Estimated by a model fitted to DFT

CdP₂(100) (Pna2₁) grown on Ge₂ON₂(110) (Cmc2₁) | estimated r2SCAN+rVV10 | work of separation W_sep 1.63 J m-2
La(0001) (P6₃/mmc) grown on Nb₂O₅(001) (C2/c) | estimated r2SCAN+rVV10 (remark: this method failed a lab check: work of separation) | work of separation W_sep 2.41 J m-2
ZrGe₂(010) (Cmcm) grown on Cu₂ZnSnS₄(100) (I-4) | estimated r2SCAN+rVV10 (remark: this method failed a lab check: work of separation) | work of separation W_sep 1.91 J m-2
TmIn₃(111) (Pm-3m) grown on TaN(10-11) (P-6m2) | estimated r2SCAN+rVV10 | work of separation W_sep 3.1 J m-2
Mo₃Si(100) (Pm-3n) grown on Ga₂O₃(10-11) (R-3c) | estimated r2SCAN+rVV10 (remark: this method failed a lab check: work of separation) | work of separation W_sep 2.64 J m-2
Fd-3m LaMg2(100) on Fm-3m InTe(100) | estimated r2SCAN+rVV10 | work of separation W_sep 2.06 J m-2
Pd₄S(001) (P-42₁c) grown on Cu₃VS₄(110) (P-43m) | estimated r2SCAN+rVV10 (remark: this method failed a lab check: work of separation) | work of separation W_sep 1.95 J m-2
CoAl(111) (Pm-3m) grown on PdGe(011) (Pnma) | estimated r2SCAN+rVV10 | work of separation W_sep 3.64 J m-2
P-3m1 Ni2In3(01-11) on Cmcm SnSe(010) | estimated r2SCAN+rVV10 (remark: this method failed a lab check: work of separation) | work of separation W_sep 0.9 J m-2
InGaN₂(010) (Pmc2₁) [wurtzite (10-10)] grown on BP(111)B (F-43m) | estimated r2SCAN+rVV10 | work of separation W_sep 2.9 J m-2
NbB(001) (Cmcm) grown on Nb₃B₂(110) (P4/mbm) | estimated r2SCAN+rVV10 | work of separation W_sep 5.74 J m-2
Nb₃Sn(100) (Pm-3n) grown on Ti₃AlC(100) (Pm-3m) | estimated r2SCAN+rVV10 | work of separation W_sep 3.26 J m-2
C2/c Ta6S(100) on Pca21 ZrO2(100) | estimated r2SCAN+rVV10 (remark: this method failed a lab check: work of separation) | work of separation W_sep 2.26 J m-2
AgCl(100) (Fm-3m) grown on In₄Sn₃O₁₂(001) (P-1) | estimated r2SCAN+rVV10 | work of separation W_sep 0.92 J m-2
NbGa₃(001) (I4/mmm) grown on Ba₂ZrO₄(001) (I4/mmm) | estimated r2SCAN+rVV10 (remark: this method failed a lab check: work of separation) | work of separation W_sep 0.72 J m-2
R-3c LaCuO3(01-12) on P-3m1 CaI2(0001) | estimated r2SCAN+rVV10 (remark: this method failed a lab check: work of separation) | work of separation W_sep 0.32 J m-2
Al(111) on Si-ended La2SiO5(010) (X1 oxyorthosilicate structure) | estimated r2SCAN+rVV10 (remark: this method failed a lab check: a work of adhesion's change between two substrates) | work of separation W_sep 1.04 J m-2
Mg(10-10) (P6₃/mmc) grown on PrMg₂(100) (Fd-3m) | estimated r2SCAN+rVV10 | work of separation W_sep 1.56 J m-2
AgLaOS(001) (P4/nmm) grown on GeTe(110) (Fm-3m) | estimated r2SCAN+rVV10 | work of separation W_sep 1.04 J m-2
Fm-3m TaC(100) on P4/mmm MnAl(001) | estimated r2SCAN+rVV10 | work of separation W_sep 3.09 J m-2
Ru₄Si₃(001) (Pnma) grown on Ni(111) (Fm-3m) | estimated r2SCAN+rVV10 | work of separation W_sep 3.99 J m-2
Ag₃Sn(100) (Pmmn) grown on TiAlN₂(001) (P4/mmm) [rock salt (100)] | estimated r2SCAN+rVV10 | work of separation W_sep 1.65 J m-2
NbIr(110) (P4/mmm) grown on SrS₂(001) (I4/mcm) | estimated r2SCAN+rVV10 (remark: this method failed a lab check: work of separation) | work of separation W_sep 3.02 J m-2
P-3m1 Sb2Te(0001) on P-3m1 CaI2(0001) | estimated r2SCAN+rVV10 (remark: this method failed a lab check: work of separation) | work of separation W_sep 0.2 J m-2